1. K4ThMo4O16 [C2/c, #15], Mo-on-Th antisite, under the most favorable growth conditions for the defect: ML-r2SCAN with HSE06 band edges (remark: further charges may be stable) defect formation energy E^f for a mid-gap Fermi level 1.39 eV
2. Li3Co4Si8 [Pm-3m, #221]: ML-r2SCAN meta-GGA B0 155 GPa
3. IrSe4O10 [Pnc2, #30]: ML-r2SCAN+U effective hole mass 4.2 m_e
4. gallium monoxide [P6_3/mmc, #194]: ML-r2SCAN meta-GGA predicted bandgap energy 1.72 eV
5. ScTaGa3N5 [Fm-3m]: ML-r2SCAN+rVV10 predicted bandgap energy 0.00 eV
6. junction between InAs and Ga0.5In0.5As, (001) orientation, at the in-plane lattice constant of InP: ML-HSE06 + spin-orbit coupling (remark: this method failed a lab check) valence band discontinuity ΔEv (positive if higher in InAs) 0.14 eV
7. KNaMg2As2 [P4mm, #99]: ML-r2SCAN+rVV10 CBM effective mass 0.171 m_e
8. trigonal SiO2(10-11) covered by orthorhombic Sr2Ta2O7(010), fit 2: ML-r2SCAN+rVV10 (remark: this method failed a lab check) W_sep 1.86 J m-2